Neural-network predictions (not simulated directly):

According to ML-r2SCAN+rVV10, TlGdTe₂ (thallium gadolinium telluride) (space group R-3m) (remark: without LO-TO splitting) has an ω_max(Γ) of 135 cm^-1. According to ML-r²SCAN, intermetallic Co₂IrGa (space group Fm-3m) (remark: without LO-TO splitting) has an ω_max(Γ) of 234 cm^-1. At the ML-r²SCAN level, K2Cr2Ag4Mo4O21 (space group P-4m2) (remark: without LO-TO splitting) shows an ω_max(Γ) of 1002 cm^-1. At the ML-r2SCAN+U level, GaCrCoO₆ (gallium chromium cobalt oxide) (space group P4₂nm) (remark: without LO-TO splitting) shows an ω_max(Γ) of 787 cm^-1. According to ML-r2SCAN+U+rVV10, CaMn₃F₈ (calcium manganese fluoride) (space group R-3m) (remark: without LO-TO splitting) has an ω_max(Γ) of 446 cm^-1. According to ML-r²SCAN, CaSbO₂(O₂) (space group Cm) (remark: without LO-TO splitting) has an ω_max(Γ) of 846 cm^-1. At the ML-r2SCAN+U level, CsCr3O8 (space group P-3) (remark: without LO-TO splitting) shows an ω_max(Γ) of 1040 cm^-1. According to ML-r2SCANh, PtHg₂BS₄ (space group I-42m) (remark: without LO-TO splitting) has an ω_max(Γ) of 639 cm^-1. At the ML-r2SCAN+U level, Lu₂Ti₂Si₆Ni₃O₂₂ (space group P1) (remark: without LO-TO splitting) shows an ω_max(Γ) of 1106 cm^-1. At the ML-r2SCANh level, Na₈Pd₄TeS₇ (space group P1) (remark: without LO-TO splitting) shows an ω_max(Γ) of 340 cm^-1. At the ML-r2SCAN+U level, Na₂Ga₃Fe₂PO₁₂F₄ (space group P-1) (remark: without LO-TO splitting) shows an ω_max(Γ) of 1062 cm^-1. According to ML-r2SCAN+rVV10, CsAgIn₂Te₄ (cesium silver indium telluride) (space group P4₂) (remark: without LO-TO splitting) has an ω_max(Γ) of 182 cm^-1.